Rough figures, taken from calculations and perturbed at random.

The short answer is that the approximate r²SCAN dopant energy in bulk Ge relative to bulk Si0.25Ge0.75 for the O interstitial at the interface between the Ge layer and the underlying Si0.25Ge0.75(001) (1.59×10¹⁴ per cm²) (remark: the alloy is an ordered stand-in) is about 1.80 eV.
The migration barrier Em in the [0 0 1] direction obtained with approximate HSE06 for interstitial He diffusion in hafnium oxide (HfO2) (Pca2_1, no. 29, polar orthorhombic, neutral charge state) is 0.75 eV.
The approximate r²SCAN data give the (+4/+2) charge transition level above the VBM for Al on In's site next to C on O's site in bixbyite In2O3 (Ia-3) as about 1.32 eV.
Within the approximate r²SCAN approximation, the diffusivity activation energy EA for Si migration by the vacancy mechanism in Ni (Fm-3m, fcc, on Ni's site, paired with a vacancy of Ni) takes the value about 1.90 eV.
Approximate HSE06 + spin-orbit coupling puts the VBM of the first layer relative to the second layer for the In0.5625Ga0.4375As/GaAs0.6875Sb0.3125 heterojunction, (001) orientation, at the in-plane lattice constant of InP at about -0.5 eV.
The predicted (0/-1) charge transition level below the CBM for the As-Zn pair (As_Ga–Zn_Ga) in gallium arsenide (GaAs), using approximate HSE06, is about 0.75 eV.
With approximate HSE06, the association energy (isolated defects minus complex) for neutral pair from neutral constituents for the H-H pair (H_i–H_i) in sinoite (disilicon dinitride oxide) is about 4.05 eV.
What does approximate r2SCAN+rVV10 with HSE06 band edges give for the CBM of the film relative to the substrate of Ia-3 La2O3(110) on P-4m2 AlInP2(112) [zincblende (110)]? about 0.58 eV.
The table lists the approximate r2SCAN+rVV10 separation work for Fd-3m Ge(110) on Fd-3m ZnAl2S4(110) as about 1.67 J m⁻².
Entry for the Hf–vacancy pair moving on the Ge sublattice in germanium dioxide (GeO2) (P4_2/mnm, no. 136, rutile, 4- charge state): approximate r²SCAN peak energy of the highest guest-atom jump = about 3.2 eV.
Using approximate r2SCAN+rVV10 with HSE06 band edges, we find that the EF − Ev at the interface for Ti2AlC(0001) (P6_3/mmc) on YNiBi(110) (F-43m) (remark: this method failed a lab check: a barrier's change between two metals on one substrate) is about 0.52 eV.
According to approximate HSE06, the migration barrier Em in the [0 0 1] direction for interstitial vanadium diffusion in zirconium silicate (ZrSiO4) (I4_1/amd, no. 141, zircon-type, 2+ charge state, unpaired electrons: 3) equals about 1.1 eV.
According to approximate r²SCAN, the upper bound to the energy barrier for migration in three dimensions for Sb migration by the interstitial mechanism in GeO2 (P3121, α-quartz, charge +3) equals about 1.33 eV.
The predicted segregation energy relative to bulk germanium for a substitutional Pb impurity (Ge or Si site) at the Ge-on-Si(001) interface (1.69×10¹⁴ per cm²), using approximate HSE06, is about 0.0 eV.
